Approximate values: calculated results with some random noise added.

Next is interstitial Mg diffusion in garnet Y$_{3}$Al$_{5}$O$_{12}$ (No. 230, q = +2), where approximate hybrid DFT (HSE06) puts the migration barrier (in all three dimensions) at about 0.7 eV.
Our approximate DFT (r2SCAN) estimate of the activation energy of diffusion for Si migration by the vacancy mechanism in Mo (Im-3m, bcc, on Mo's site, paired with a vacancy of Mo) is 4.34 eV.
For reference, the approximate DFT (r2SCAN) lowest energy found relative to the nearest pair (charge +4, 4.03 Å apart) for a Mo substitutional on In neighboring a F substitutional on O in bixbyite indium sesquioxide (No. 206) is -0.4 eV.
With approximate DFT (r2SCAN), the migration barrier (within the (0 0 1) plane) for Fe migration by the interstitial mechanism in WSe2 (P63/mmc, bulk 2H, charge +1, unpaired electrons: 3) is 0.25 eV.
This section concerns the PtSeTe/platinum diselenide vdW heterojunction (remark: this method failed a lab check: barrier for holes), whose hole barrier from the lower sheet into the upper in approximate r2SCAN+rVV10 with HSE06 band edges is about -0.74 eV.
In the case of P on C's site next to Sn on C's site in C (Fd-3m), the lowest energy found relative to the nearest pair (charge +1, 2.95 Å apart) from approximate DFT (r2SCAN) is -2.69 eV.
The approximate hybrid DFT (HSE06) value of the segregation energy (from the interior of Al0.5Ga0.5As) for substitutional Mn on the Al or Ga site at the Al$_{0.5}$Ga$_{0.5}$As/GaAs(001) heterointerface (areal density 1.56 × 10¹⁴ cm⁻²) is about -0.1 eV.
